Estimates from a network trained on simulations for known or invented materials (not simulated directly):

We ran ML-r²SCAN+U shifted to the HSE06 gap on NiOs2O6 [P321] and found that its n at 589 nm is 4.44.